A (001) slab of bismuth oxysulfide (Bi<sub>2</sub>O<sub>2</sub>S) (No. 123) (from the bulk band edges) was studied in ML-HSE06, where its ionization energy equals 5.88 eV.